orthorhombic ScCuBaTe2S (Cmcm); ML-r2SCAN+rVV10; bulk modulus K 54 GPa
monoclinic HfNi2GeO6 (P21/c); ML-HSE06 (remark: without LO-TO splitting); highest optical phonon frequency at Γ 768 cm⁻¹
Bi0.5Sr0.42Y0.08OxNy glass (N/(N+O) = 0.5); ML-r2SCAN (remark: a learned potential made the glass); DC dielectric constant 19
amorphous S72Ta23Y5 oxynitride with 31% N; ML-HSE06 (remark: a learned potential made the glass); predicted electronic gap counting tail states 3.3 eV
cubic Al12NiSc4 (Im-3m); ML-r2SCAN; predicted energy band gap 0.0 eV
monoclinic YGeTe3 (P21/c), evaluated at temperature T = 300 K; ML-r2SCAN+rVV10; lattice thermal conductivity without isotope scattering 0.7 W/m-K
Se64Te36 glass; ML-HSE06 (remark: a learned potential made the glass); predicted band gap excluding tail states 1.5 eV
trigonal Mn6CO2 (P-31m), (11-20) surface plane; ML-r2SCAN; electron work function 3.6 eV
cubic Be2Ge (Fm-3m); ML-HSE06; predicted energy band gap 0.1 eV
Y3TiBi5 (P63/mcm); ML-r2SCAN+rVV10; predicted energy band gap 0.0 eV
InAs/In0.1875Ga0.8125As0.25Sb0.75 heterojunction grown on GaSb(001); ML-HSE06 + SOC (remark: this method failed a lab check); conduction band offset Ec(In0.1875Ga0.8125As0.25Sb0.75) − Ec(InAs) 0.5 eV
Fe36Si64 glass (mass density 2.403 g cm⁻³); ML-r2SCAN (remark: a learned potential made the glass); DC dielectric constant 19